# Values estimated by a neural network for real and hypothetical materials (not simulated directly)

the crystalline Zr₃RuN₄–SiO₂ interface was studied in ML-r2SCAN meta-GGA (remark: a learned potential made the glass; this method failed a lab check), where its gate electrode EWF equals 3.37 eV.
Within ML-HSE06 hybrid DFT, the (101̄) surface plane of TaPO₄ [#14] (from the bulk band edges) is found to have an ionization potential (IP) of 6.16 eV.
Within ML-HSE06 hybrid DFT, HgBiF₆ [#166] is found to have a predicted band gap of 0.00 eV.
Within ML-r2SCAN meta-GGA, the (0001) surface of BeAlTi4 [P6/mmm] is found to have a surface energy per unit area of 2.15 J m⁻².
TiRu on SiGe(100) was studied in ML-r2SCAN with HSE06 band edges (remark: this method failed a lab check), where its φ_Bn equals 0.57 eV.
Within ML-r2SCAN meta-GGA, Ta₂Si₂C₅ [#164] is found to have a K_0 of 256 GPa.
Within ML-r2SCAN meta-GGA, TlNaFeF₆ [#163] is found to have an electron effective mass of 1.76 m₀.
Within ML-r2SCAN+rVV10, amorphous Si18Ta19Te63 (remark: a learned potential made the glass) is found to have a density of 5.92 g cm⁻³.